Surrogate-model predictions for possibly hypothetical materials (not calculations)

formula  space group  theory  strongest infrared line's intensity [km/mol]
Li2SnGeS4  Cm  ML-r2SCAN and HSE06  570
CeCdSr3O6  #49  ML-PBEsol+U  1632
CrMg5O8  #12  ML-r2SCAN+U and HSE06  1995
CoSr2SbO6  #12  ML-r2SCAN+U and HSE06  1505
CaGeB2S6  #1  ML-DFT-r2SCAN  780
LaOHS  #11  ML-DFT-r2SCAN  616
MoSn3Zr12O32  #217  ML-DFT-r2SCAN  8794
YHo3V4O16  I41/a  ML-DFT-r2SCAN  8255
VEuSrO2Br2  #107  ML-r2SCAN+U and HSE06  1209
NbGa5Bi3O14  #5  ML-r2SCAN and HSE06  2226
MoLi6N4  #137  ML-DFT-r2SCAN  2692
La2NiMnO6 (lanthanum nickel manganite)  #225  ML-DFT-r2SCAN  3735
C13H14O3S2  #4  ML-DFT-r2SCAN  896
V2U2Cs4O13  #59  ML-DFT-r2SCAN  4522
KClO3 (potassium chlorate)  #160  ML-DFT-r2SCAN  1324
MgCu2F4  #88  ML-r2SCAN+U and HSE06  375
LaPbSrSbO6  #7  ML-DFT-r2SCAN  974
Mg4As2O  #139  ML-DFT-r2SCAN  1466
SrZnO2  Pna21  ML-DFT-r2SCAN  439
RbBTaO6  Pmc21  ML-r2SCAN and HSE06  2075
Pr4NTe3Cl3  #186  ML-DFT-r2SCAN  2127
Y2O2(GeN2)  P-3m1  ML-DFT-r2SCAN  2331
Ra2NdAsO6  C2/m  ML-DFT-r2SCAN  1530
Ir2TiTb3La6O18  #2  ML-r2SCAN+U and HSE06  3016
Al7Se10  R32  ML-r2SCAN+rVV10 and r2SCAN  1044
AlTl3S3  #11  ML-DFT-r2SCAN  639
MgBa2SbAs  #36  ML-r2SCAN+rVV10 and r2SCAN  273
N2TeS2  C2/m  ML-r2SCAN+rVV10 and r2SCAN  1179
VNbBaO6  #143  ML-r2SCAN and HSE06  4314
ZrTh7N8H8  #216  ML-DFT-r2SCAN  13139
CrLu3YGe3O14  #12  ML-DFT-r2SCAN  3000
In3Cr4ScF24  #42  ML-r2SCAN and HSE06  2040